Estimated by a model fitted to DFT

According to ML-predicted r2SCAN+rVV10, I4/mcm Mo5Si3(100) on Fm-3m Al(111) has a work of separation (WoS) of 3.79 J m⁻².

At the ML-predicted r2SCAN+rVV10 level, a film of Na(110) on α-MoB-type WB(112) (remark: this method has passed no lab check, and failed one on pairs that react) shows an interfacial cleavage energy of 1.48 J m⁻².